Machine-learning estimates, not calculations

ML-estimated r2SCAN+rVV10 run on cubic Ir(111)/tetragonal AgInSe₂(103) (remark: this method failed a lab check: work of separation) finished: work of separation = 2.09 J/m²